# Properties predicted by machine learning for known or invented materials (not simulated directly)

WSc₂O₆ in P321; ML-DD-r²SCANH with spin-orbit coupling; estimated electronic band gap: 5.22 eV
W₂Nb₂O₁₁ in C2/m; ML-r²SCAN+U; high-frequency dielectric constant ε_∞: 5.02